Estimates, from a fitted model

For each compound: ML-estimated bulk modulus B [GPa]; ML-estimated highest phonon frequency ω_max [THz]; ML-estimated melting point [kelvins]; ML-estimated atomic volume [Å³]; ML-estimated Debye temperature [kelvins]
BaMn2N2O8 is 50 40.3 970 12.88 312
Ho2Hf4N6C is 217 21.2 2988 12.39 488
Nd26Co8Pb9 is 51 5.19 1137 27.8 166
Mo2YFe3 is 165 9.13 1617 15.24 359
Li0.1Pd0.9S2 is 52 14.7 981 18.71 268
NdPt2O7 is 144 22.4 1512 12.81 330
YP2Ru2 is 141 13.3 2087 15.38 403
Pbcn V2N is 263 19.8 2298 10.59 668
PdS3 is 27.7 14.6 775 20.0 237
LiTa3Hg4O12 (#186) is 122 25.9 1284 13.10 265
KCsAl2P2O9 (#62) is 40.0 36.6 1362 15.59 397
S3O2 is 8.4 26.7 291 21.1 196
Cr3S (#223) is 153 11.5 1596 12.31 490
Fe1.11Te0.6Se0.4 is 36.7 7.80 1195 19.75 202
Yb0.6H1.9Pd0.4 is 66 42.1 1039 9.82 309
Cr3CoO is 171 15.0 1681 11.33 474